Neural-network predictions for known or invented materials (not first-principles results):

Calculations on Rh7PdBa24S4 [P321, no. 150] with ML-r2SCAN+rVV10 yield a magnetic moment per atom of 0.032 Bohr magnetons per atom.
With ML-HSE06 hybrid DFT, we obtain for a germanium-on-palladium antisite in Ge2PdS6 [C2/m, no. 12] (remark: further charges may be stable) a donor ionization energy (+1/0) of 1.22 eV.
With ML-HSE06 with spin–orbit coupling, we obtain for the GaSb–In0.1875Al0.8125As heterointerface, coherently strained to (001)-oriented InP a predicted Eg(GaSb) of 0.65 eV.
With ML-HSE06 with spin–orbit coupling, we obtain for In0.1875Ga0.8125As0.3125Sb0.6875/Al0.3125Ga0.6875As0.625P0.25Sb0.125 on GaAs(001) a predicted Eg(Al0.3125Ga0.6875As0.625P0.25Sb0.125) of 1.67 eV.